# Approximate values from a learned model for materials that may not exist

Crystal; Space group; Case; Theory; Remark; Result
Pd-Nb-Al compound PdNbAl₂; P2₁/m, #11; -; ML-r²SCAN; -; resistivity at 300 K 22.8 μΩ cm
U-V-Mo-Co compound U₈VMo₂Co; Pmmm, #47; (011) slab; ML-r2SCAN+rVV10; -; surface energy 2.63 J/m²
Li-Ni-Be compound LiNiBe₄; F4̄3m, #216; -; ML-PBEsol; -; bulk modulus 121 GPa
Li₂Mg₈Be₇SnSe₁₈; P1̄, #2; -; ML-r2SCAN+rVV10; without LO-TO splitting; highest zone-center phonon frequency 551 cm⁻¹
InAlAs (In fraction 0.25)/Al₀.₅₆₂₅Ga₀.₄₃₇₅As₀.₉₃₇₅Sb₀.₀₆₂₅ heterojunction, pseudomorphic on GaAs(110); -; -; ML-HSE06 + spin-orbit coupling; this method failed a lab check; electron barrier from the first layer into the second 0.18 eV
SiGe (Ge fraction 0.15625)/SiGe (Ge fraction 0.84375) heterojunction, pseudomorphic on Sn(001); -; -; ML-HSE06 + spin-orbit coupling; this method failed a lab check; hole barrier from the first layer into the second -0.29 eV
CaAgSbNF9; P4; -; ML-r²SCAN; -; estimated band gap 2.27 eV
BaSrOMo; R3m, #160; -; ML-r2SCAN+rVV10; -; plasma frequency 2.60 eV
La₀.₅Y₀.₅Al₀.₂₅Sc₀.₇₅O₃/KTa₀.₇₅Nb₀.₂₅O₃ heterojunction, pseudomorphic on SrSnO₃(001); -; -; an ML model of a dielectric-dependent hybrid + spin-orbit coupling; this method failed a lab check; hole barrier from the first layer into the second -0.10 eV
sodium uranium oxide NaU₃O₈; P6̄2m, #189; vacancy-mediated U self-diffusion, ion charge: 2, path: the easiest; ML-HSE06 on a learned potential's paths; -; migration barrier 2.99 eV
Fe-Ni-Ag compound FeNiAg; Pnma, #62; -; ML-r²SCAN; -; formation energy 0.12 eV per atom
Li₃IBr₂ (011) surface; Imm2, #44; -; ML-r2SCAN+rVV10; -; ionization potential 6.86 eV